Within ML-r2SCAN, tetragonal ZrTaSn₂ in #123 is found to have an interband ε2 (1 eV) of 29.5.
Within ML-r2SCAN, tetragonal Y₂MgNi₇ in #115 is found to have a states at the Fermi level of 0.71 per eV per atom.